Sc$_{7}$MoB$_{24}$O$_{48}$ (10$\bar{1}$) in No. 4
functional: ML-DFT (r2SCAN)
specific surface energy: 0.71 J/m^2

GdZnIn$_{2}$ in No. 12
functional: ML-DFT (r2SCAN)
G-modulus: 36.6 GPa